crystal, space group, case, functional, remark, result
Nb(110) on IrSi(011), -, -, ML-r²SCAN+rVV10, this method failed a lab check, reversible work per unit area to separate the interface into two free surfaces 4.31 J/m2
NiF2, P21/c, -, ML-PBEsol+U, -, high-frequency relative permittivity 2.69
CsK2OsO4, #119, -, ML-DFT (r2SCAN), -, orientation-averaged linear expansion coefficient α(300 K) 22.5 ×10⁻⁶ K⁻¹
Y2MnTaS6, Fm-3m, -, ML-hybrid DFT (HSE06), -, estimated energy band gap 0.00 eV
CaSb3Mg2, #183, -, ML-DFT (r2SCAN), -, bulk modulus B 41.0 GPa
AgNbO3/KNbO3 heterojunction on PrScO3(001), -, -, an ML model of a dielectric-dependent hybrid + spin-orbit coupling, this method failed a lab check, conduction band lineup (KNbO3 measured from AgNbO3) 0.01 eV
hexagonal CuAlO2(10-10)/cubic ZnSe(100) interface, -, -, ML-r²SCAN+rVV10, this method failed a lab check, work per unit area to separate the interface into two free surfaces 0.54 J/m2
ZrIr2/In2AsP(001) Schottky junction, -, -, ML-r²SCAN with HSE06 band edges, this method failed a lab check, φBn -0.09 eV
CaMg2Au4, #139, -, ML-DFT (r2SCAN), -, bare plasma frequency ωpl 5.43 eV
body-centered tetragonal In(001)/cubic GaAs(110) interface, -, -, ML-r²SCAN+rVV10, this method failed a lab check, work per unit area to separate the interface into two free surfaces 0.72 J/m2
amorphous Si78La16Al6 oxide, -, -, ML-DFT (r2SCAN), a learned potential made the glass, estimated electronic gap counting tail states 4.49 eV
Pm-3m RuAl(100) on Cmce Ba2PdF6(100), -, -, ML-r²SCAN+rVV10 with HSE06 band edges, this method failed a lab check, φBn 1.15 eV
PbTb4Te3(100) surface, #221, -, ML-DFT (PBEsol), -, work function Φ 3.34 eV
VRh6Pd, P4/mmm, (113) surface, ML-DFT (r2SCAN), -, work function Φ 4.83 eV
SrMg2F6, #62, -, ML-DFT (r2SCAN), -, effective mass of holes 15.6 mₑ
ZrCrMo(121) surface, #74, -, ML-DFT (r2SCAN), -, work function Φ 3.84 eV
crystalline MoZrC2/amorphous Al2O3, -, -, ML-DFT (r2SCAN), a learned potential made the glass; this method failed a lab check, metal gate effective work function 3.96 eV
AlGaAs (Al fraction 0.8125)/InGaP (In fraction 0.3125) heterojunction on AlP0.6875Sb0.3125(001), -, -, ML-HSE06 + spin-orbit coupling, this method failed a lab check, conduction band lineup (In0.3125Ga0.6875P measured from Al0.8125Ga0.1875As) 0.02 eV
RbScHf2Se6, Pm, -, ML-r²SCAN+rVV10, -, bulk modulus B 28.9 GPa
amorphous As27Ge12Si10S51, -, -, ML-hybrid DFT (HSE06), a learned potential made the glass, estimated band gap excluding tail states 2.57 eV
YZn/CdSe(0001) Schottky junction, -, -, ML-DFT (r2SCAN), -, interfacial energy per unit area (γ_int) -1.75 J/m2
"non-crystalline arsenic-tellurium-selenium (18 at.% As, 14 at.% Te and 68 at.% Se)", -, -, ML-r²SCAN+rVV10, a learned potential made the glass, formation energy per atom 0.05 eV atom⁻¹
ordered Cs0.5K0.5C(001) surface, #62, -, ML-DFT (r2SCAN), -, ionization potential (IP) 3.55 eV
La2InCuS5, #62, -, ML-DFT (r2SCAN), without LO-TO splitting, highest Γ-point phonon frequency 337 1/cm